Machine-learning estimates (not simulated directly).

ML-r2SCAN+rVV10 run on Nb3 Te8 V1 (space group P-6m2, #187) finished: formation energy per atom = -0.50 eV per atom
ML-r2SCAN+rVV10 run on C5H10As2O2 (space group P2_1/c, #14) finished: m_h = 4.4 m_e
ML-r²SCAN run on Co1 Ir4 Sr5 (space group P4/m, #83), (1 0 0)-oriented surface finished: γ_surf = 0.72 J/m²
ML-r²SCAN run on Pd1 Pt2 Ru1 (space group R-3m, #166) finished: plasma frequency = 6.68 eV
ML-r²SCAN run on Mn (space group I-43m, #217), dilute Al dopant finished: impurity solution energy relative to its pure element = -0.81 eV
ML-r2SCAN+rVV10 run on Co(0001)/TaB(111) interface (remark: this method failed a lab check) finished: separation work = 4.67 J/m²
an ML model of the study of a defect (r2SCAN, against HSE06's band edges) run on Se2 Sr1 Tl2 (space group R-3m, #166), point defect Ti(Sr) (remark: further charges may be stable) finished: defect formation energy E_f (E_F at midgap, most favorable chemical potentials) = 1.06 eV
ML-r2SCAN+rVV10 run on KHoS2(0001)/AlP(110) (remark: this method failed a lab check) finished: ideal work of separation (W_sep) = 0.23 J/m²
ML-r²SCAN run on Zn (space group P63/mmc), dilute Sc solute finished: impurity solution energy relative to its pure element = -0.84 eV
ML-HSE06 + spin-orbit coupling run on junction between Ga0.1875In0.8125As and Ga0.1875Al0.8125Sb on a (001) GaAs substrate (remark: this method failed a lab check) finished: conduction band offset E_c(second layer) − E_c(first layer) = 0.57 eV
ML-r2SCAN+rVV10 run on ordered CoSb1.5As1.5 (space group R-3, #148), (11-23)-oriented surface finished: γ_surf = 1.24 J/m²
ML-HSE06 run on Hf1 Se2 (space group P-3m1, #164), point defect Nb(Hf) (remark: further charges may be stable) finished: (+/0) level relative to the valence band maximum = 0.45 eV
an ML model of a learned potential run on amorphous Al45Sr42La13 oxide finished: mass density = 4.07 g/cm3
ML-r2SCAN+rVV10 run on As1 Se2 (space group C2/m, #12) finished: bulk modulus B = 28.6 GPa
ML-r2SCAN on a learned potential's paths run on Pd4 S4 Y1 (space group P4_2/nmc, #137), interstitial S (S(i)) diffusion, path: the easiest finished: migration barrier = 0.55 eV
ML-r2SCAN+rVV10 with HSE06 band edges run on R-3m PtCoO2(0001) on R-3 In6WO12(0001) (remark: this method failed a lab check) finished: Schottky barrier height for electrons = 0.59 eV